Estimates, from a fitted model

For each compound: ML-estimated θ_D [K]; ML-estimated average volume per atom [Å³/atom]; ML-estimated melting point [K]
Nb18.36Ta2.04Ru5.7Si3.9 = 390 16.3 2239
MgSiSb2 = 250 29 955
Mg0.1Sc0.9Bi = 210 27 1601
FeCrAgAs2 = 250 15.9 1223
Li0.2Ag0.8InSe2 = 180 26 1085
Ta0.99Ti0.01FeSb = 340 17.3 1877
HoNiAl1.75Ge0.25 = 390 17.2 1546
Sr3Cr2(SiO4)3 = 610 11.8 2138
NaBa3Ti4O12 = 460 12.9 1723
Ni2TiRh5B2 = 390 11.8 1639
Fe0.99Cu0.01Sc3 = 330 20 1294
SrNiBi2 = 180 27 1164
Ta0.7Hf0.3 = 190 19.6 2565
NdNiPO = 310 15.7 1700
TaNbVAs (#229) = 360 15.8 2139
HfZrTa = 160 21 2058